Machine-learning estimates, not calculations

- film of B2 TbMg(110) on tetragonal TiAl3(112): ML-r2SCAN+rVV10 work of separation 2.08 J/m²
- film of cubic V3Sn(110) on cubic Pd3Sn(111): ML-r2SCAN+rVV10 work of separation 4.03 J/m²
- film of antiperovskite Ti3InN(100) on half-Heusler DyNiSb(100): ML-r2SCAN+rVV10 (remark: this method failed a lab check: work of separation) work of separation 2.63 J/m²
- film of hexagonal SrAgP(10-10) on cubic GeTe(100): ML-r2SCAN+rVV10 work of separation 0.74 J/m²
- Pm-3m MgAg(110) on I4/mmm TiGa3(112): ML-r2SCAN+rVV10 work of separation 1.88 J/m²
- film of orthorhombic Pt2Ge3(100) on orthorhombic Cd2GeAs4(001): ML-r2SCAN+rVV10 (remark: this method failed a lab check: work of separation) work of separation 1.63 J/m²
- film of orthorhombic MoP2(111) on hexagonal Ti(10-10): ML-r2SCAN+rVV10 work of separation 4.39 J/m²
- film of cubic LuRh2(100) on orthorhombic NiSi(001): ML-r2SCAN+rVV10 work of separation 4.53 J/m²
- Y(0001) on La-ended La2SiO5(010) (X1 oxyorthosilicate structure): ML-r2SCAN+rVV10 (remark: this method failed a lab check: a work of adhesion's change between two substrates) work of separation 1.44 J/m²
- film of rhombohedral SrSn2As2(0001) on fcc Th(111): ML-r2SCAN+rVV10 work of separation 1.29 J/m²
- film of tetragonal CuAl2(101) on fcc Au(111): ML-r2SCAN+rVV10 work of separation 2.6 J/m²
- film of cubic ZrB12(100) on C15 HfMo2(110): ML-r2SCAN+rVV10 work of separation 5.46 J/m²